Within ML-r²SCAN+rVV10, ML PbI₂ in contact with Os(0001) is found to have a unrelaxed work of separation of 0.61 J/m². ML GaS in contact with TiSe₂ was studied in ML-r²SCAN+rVV10, where its unrelaxed work of separation equals 0.25 J/m². Within ML-r²SCAN+rVV10, monolayer GaSe on Os(0001) is found to have a unrelaxed work of separation of 0.98 J/m². ML PtSe₂ in contact with Ni(110) was studied in ML-r²SCAN+rVV10, where its unrelaxed work of separation equals 1.88 J/m². Within ML-r²SCAN+rVV10, monolayer SnS on Pb(111) is found to have a unrelaxed work of separation of 0.47 J/m². monolayer antimonene on PtTe was studied in ML-r²SCAN+rVV10, where its unrelaxed work of separation equals 0.39 J/m². ML PtSe₂ in contact with NiSi₂(111) was studied in ML-r²SCAN+rVV10, where its unrelaxed work of separation equals 0.72 J/m². ML ZrS₂ in contact with CoSi₂(110) was studied in ML-r²SCAN+rVV10, where its unrelaxed work of separation equals 0.78 J/m². Within ML-r²SCAN+rVV10, ML PdSe₂ in contact with NiTe₂ is found to have a unrelaxed work of separation of 0.32 J/m². monolayer MoSe2 on Td-WTe2 was studied in ML-r²SCAN+rVV10, where its unrelaxed work of separation equals 0.27 J/m². ML PbI₂ in contact with Pb(111) was studied in ML-r²SCAN+rVV10, where its unrelaxed work of separation equals 0.25 J/m². ML ZrS₃ in contact with VN(100) was studied in ML-r²SCAN+rVV10, where its unrelaxed work of separation equals 0.71 J/m². Within ML-r²SCAN+rVV10, ML GaSe in contact with Ru(112̄0) is found to have a unrelaxed work of separation of 1.56 J/m². Within ML-r²SCAN+rVV10, ML WSSe (S side down) in contact with TiN(100) is found to have a unrelaxed work of separation of 0.69 J/m². Within ML-r²SCAN+rVV10, monolayer GaTe on As(0001) is found to have a unrelaxed work of separation of 0.21 J/m². monolayer h-BN on Ag(111) was studied in ML-r²SCAN+rVV10, where its unrelaxed work of separation equals 0.41 J/m². Within ML-r²SCAN+rVV10, monolayer MoS2 on NiTe2 is found to have a unrelaxed work of separation of 0.30 J/m². Within ML-r²SCAN+rVV10, ML antimonene in contact with Pb(110) is found to have a unrelaxed work of separation of 0.45 J/m². Within ML-r²SCAN+rVV10, ML SnSe₂ in contact with Pt(100) is found to have a unrelaxed work of separation of 3.19 J/m². monolayer ZrS2 on Mo(111) was studied in ML-r²SCAN+rVV10, where its unrelaxed work of separation equals 2.56 J/m². ML BiOBr in contact with Ta₂Se was studied in ML-r²SCAN+rVV10, where its unrelaxed work of separation equals 0.27 J/m². monolayer HfS2 on RuAl(110) was studied in ML-r²SCAN+rVV10, where its unrelaxed work of separation equals 1.61 J/m². Within ML-r²SCAN+rVV10, ML SnO in contact with Ti₂CCl₂ is found to have a unrelaxed work of separation of 0.19 J/m². ML PdS₂ in contact with ZrSiSe was studied in ML-r²SCAN+rVV10, where its unrelaxed work of separation equals 0.28 J/m². ML GaS in contact with Ru(101̄0) was studied in ML-r²SCAN+rVV10, where its unrelaxed work of separation equals 1.39 J/m². ML GeS in contact with IrO₂(110) was studied in ML-r²SCAN+rVV10, where its unrelaxed work of separation equals 2.77 J/m². Within ML-r²SCAN+rVV10, ML SnSe₂ in contact with HfTe₂ is found to have a unrelaxed work of separation of 0.22 J/m². ML GaTe in contact with PdBi₂ was studied in ML-r²SCAN+rVV10, where its unrelaxed work of separation equals 0.27 J/m². ML WSi₂N₄ in contact with ZrN(100) was studied in ML-r²SCAN+rVV10, where its unrelaxed work of separation equals 0.61 J/m². Within ML-r²SCAN+rVV10, ML WSi₂N₄ in contact with Ru(112̄0) is found to have a unrelaxed work of separation of 0.87 J/m². ML α-In₂Se₃ (tetrahedral In down) in contact with Au(100) was studied in ML-r²SCAN+rVV10, where its unrelaxed work of separation equals 0.57 J/m². Within ML-r²SCAN+rVV10, ML PtTe₂ in contact with Sb(0001) is found to have a unrelaxed work of separation of 0.31 J/m².